Predictions of a model fitted to DFT for real and hypothetical materials (not simulated directly).

Within ML-r2SCAN and r2SCAN+rVV10, In4SiAg2SeS7 (space group Cc) is found to have a static dielectric constant ε0 of 13.4.
Within ML-HSEsol, Ca5Sr2SnBr16 (space group Cm) is found to have a static dielectric constant ε0 of 8.1.
Within ML-DFT-r2SCAN, Mg4HgSe5 (space group C2/m) is found to have a static dielectric constant ε0 of 24.3.
Within ML-r2SCAN and r2SCAN+rVV10, Mn2HfSe4 (space group Pbam) is found to have a static dielectric constant ε0 of 27.3.
Within ML-DFT-r2SCAN, Tm3AuO6 (space group P-1) is found to have a static dielectric constant ε0 of 14.9.
Ca2Bi2O5 (space group P21/c) was studied in ML-DFT-r2SCAN, where its static dielectric constant ε0 equals 26.3.
Within ML-DFT-r2SCAN, CoPS (space group Pca21) is found to have a static dielectric constant ε0 of 20.1.
Within ML-r2SCAN+rVV10, CaCuO2 (space group P21/m) is found to have a static dielectric constant ε0 of 13.3.
BaCo2GeO6 (space group P21) was studied in ML-r2SCAN+U and PBEsol+U, where its static dielectric constant ε0 equals 11.9.
Within ML-DFT-r2SCAN, AgNbSO6 (space group P-31c) is found to have a static dielectric constant ε0 of 18.7.
LuGa7Sb6O25 (space group I212121) was studied in ML-r2SCAN and HSE06, where its static dielectric constant ε0 equals 18.4.
Within ML-r2SCAN and r2SCAN+rVV10, Cs2Hg3S4 (space group Ibam) is found to have a static dielectric constant ε0 of 15.2.
KNH2SO3 (space group P21/c) was studied in ML-DFT-r2SCAN, where its static dielectric constant ε0 equals 5.14.
Within ML-r2SCAN and r2SCAN+rVV10, Y2AlInSe6 (space group Fddd) is found to have a static dielectric constant ε0 of 15.0.
In6TiO8(PO4)2 (space group C2) was studied in ML-DFT-r2SCAN, where its static dielectric constant ε0 equals 13.8.
Within ML-DFT-r2SCAN, C8H12N2O3 (space group P21) is found to have a static dielectric constant ε0 of 3.87.
Cs2Tl8Sc10CGe9O40 (space group P-4) was studied in ML-DFT-HSE06, where its static dielectric constant ε0 equals 18.7.
RbGeCl3 (space group Pnma) was studied in ML-r2SCAN and r2SCAN+rVV10, where its static dielectric constant ε0 equals 11.1.
NaLiSe3O10 (space group Fddd) was studied in ML-r2SCAN and r2SCAN+rVV10, where its static dielectric constant ε0 equals 6.49.
Sm4Si2O7Te3 (space group I41/amd) was studied in ML-DFT-r2SCAN, where its static dielectric constant ε0 equals 19.1.
Within ML-r2SCAN+rVV10, with PBEsol+U's ε∞, Mg6Zn4Hg5S15 (space group P1) is found to have a static dielectric constant ε0 of 10.7.
Mg40Te7Se32S (space group P2) was studied in ML-DFT-r2SCAN, where its static dielectric constant ε0 equals 7.0.
LiHgI3 (space group Cmc21) was studied in ML-r2SCAN+rVV10, where its static dielectric constant ε0 equals 11.0.
Within ML-HSEsol, CdZnAs4 (space group P-4m2) is found to have a static dielectric constant ε0 of 12.3.